Machine-learning estimates (not first-principles results)

Compound  Space group  Method  Conduction-band spin splitting [meV]
Ag₂Ca₁₆Na₅CsAs₁₂  P6₃/m  ML-r2SCAN with spin–orbit coupling  0.0
Sr2As2S5  P21/c  ML-r2SCAN with spin–orbit coupling  0.0
Na₂KF₃  Cmc2₁  ML-r2SCAN with spin–orbit coupling  0.0
Cu2B5MgH4OBr  Pc  ML-r2SCAN with spin–orbit coupling  0.0
HgAl₁₀H₃ClO₂₁  P-31c  ML-r2SCAN with spin–orbit coupling  0.0
SrKTeBr  R3m  ML-r2SCAN with spin–orbit coupling  0.0
C₁₆H₁₄N₄O₃S  P-1  ML-r2SCAN with spin–orbit coupling  0.0
C₆H₂₀N₂S₆  P2  ML-r2SCAN with spin–orbit coupling  0.0
ZrAg₂Si₂S₅  C2/m  ML-r2SCAN with spin–orbit coupling  0.0
C₆H₈AgF₃O₂  P2₁  ML-r2SCAN with spin–orbit coupling  0.0
InLuBa₂Se₅  Cmc2₁  ML-r2SCAN with spin–orbit coupling  0.0
C₄H₃BrN₂O  P2₁/c  ML-r2SCAN with spin–orbit coupling  0.0
C12H22N6O10  P-1  ML-r2SCAN with spin–orbit coupling  0.0
PbTlCaLiSr₃S₆  P-1  ML-r2SCAN with spin–orbit coupling  0.0
Cr₂Sc₄Rb₃K₃O₁₂  P2₁/c  ML-r2SCAN with spin–orbit coupling  0.0
NpYCs₂Se₄  P2/m  ML-r2SCAN with spin–orbit coupling  0.0